# Surrogate-model predictions for possibly hypothetical materials

When In0.125Ga0.875As0.625P0.375/Ge0.96875Sn0.03125 on Si0.96875Ge0.03125(001) is calculated with ML-HSE06 with spin–orbit coupling (remark: this method failed a lab check), the electron barrier from the first layer into the second is -0.04 eV.
When the AlGaAs (Al content 25%)/InGaP (In content 68.75%) heterojunction, coherently strained to (001)-oriented GaAs is calculated with ML-HSE06 with spin–orbit coupling (remark: this method failed a lab check), the electron barrier from the first layer into the second is -0.21 eV.
We ran ML-HSE06 with spin–orbit coupling on the GaAs/AlGaP (Al content 31.25%) heterojunction, coherently strained to (001)-oriented GaP (remark: this method failed a lab check) and found that its electron barrier from the first layer into the second is -0.11 eV.
We ran ML-HSE06 with spin–orbit coupling on the MgSeTe (Te content 81.25%)/HgMgTe (Hg content 31.25%) heterojunction, coherently strained to (001)-oriented CdSe0.25Te0.75 (remark: this method failed a lab check) and found that its electron barrier from the first layer into the second is -0.74 eV.
We ran ML-HSE06 with spin–orbit coupling on the MgSSe (Se content 68.75%)/InAlAs (In content 43.75%) heterojunction, coherently strained to (001)-oriented GaSb (remark: this method failed a lab check) and found that its electron barrier from the first layer into the second is -0.54 eV.
We ran ML-HSE06 with spin–orbit coupling on the AlAsSb (Sb content 18.75%)/In0.1875Al0.5Ga0.3125As heterojunction, coherently strained to (110)-oriented InAs0.025P0.975 (remark: this method failed a lab check) and found that its electron barrier from the first layer into the second is -0.35 eV.
We ran ML-HSE06 with spin–orbit coupling on In0.3125Ga0.6875As/Al0.5625Ga0.4375As0.4375Sb0.5625 on InP(001) (remark: this method failed a lab check) and found that its electron barrier from the first layer into the second is 1.00 eV.
When In0.6875Ga0.3125As/Zn0.375Cd0.625S0.3125Se0.6875 on GaAs(001) is calculated with ML-HSE06 with spin–orbit coupling (remark: this method failed a lab check), the electron barrier from the first layer into the second is 0.16 eV.
We ran ML-HSE06 with spin–orbit coupling on the AlAs/InGaSb (In content 18.75%) heterojunction, coherently strained to (110)-oriented In0.375Al0.625As (remark: this method failed a lab check) and found that its electron barrier from the first layer into the second is -0.18 eV.
When the ZnCdSe (Zn content 12.5%)/MgS0.25Se0.6875Te0.0625 heterojunction, coherently strained to (001)-oriented CdS is calculated with ML-HSE06 with spin–orbit coupling (remark: this method failed a lab check), the electron barrier from the first layer into the second is 1.22 eV.
When the AlGaP (Al content 12.5%)/In0.25Al0.5625Ga0.1875As heterojunction, coherently strained to (001)-oriented GaAs is calculated with ML-HSE06 with spin–orbit coupling (remark: this method failed a lab check), the electron barrier from the first layer into the second is 0.27 eV.
We ran ML-HSE06 with spin–orbit coupling on the SiGe (Ge content 34.375%)/SiGe (Ge content 68.75%) heterojunction, coherently strained to (001)-oriented Si0.75Ge0.25 (remark: this method failed a lab check) and found that its electron barrier from the first layer into the second is 0.14 eV.
We ran ML-HSE06 with spin–orbit coupling on the GaAsP (P content 43.75%)/AlAsP (P content 93.75%) heterojunction, coherently strained to (110)-oriented GaP (remark: this method failed a lab check) and found that its electron barrier from the first layer into the second is -0.47 eV.
We ran ML-HSE06 with spin–orbit coupling on In0.125Al0.875N/Mg0.125Zn0.875O on GaN(10−10) (remark: this method failed a lab check) and found that its electron barrier from the first layer into the second is -0.74 eV.
We ran ML-HSE06 with spin–orbit coupling on the GaAs/SiGe (Ge content 21.875%) heterojunction, coherently strained to (001)-oriented Si (remark: this method failed a lab check) and found that its electron barrier from the first layer into the second is -0.31 eV.
We ran ML-HSE06 with spin–orbit coupling on Zn0.125Cd0.875Se/AlAs0.6875Sb0.3125 on GaAs(001) (remark: this method failed a lab check) and found that its electron barrier from the first layer into the second is 0.81 eV.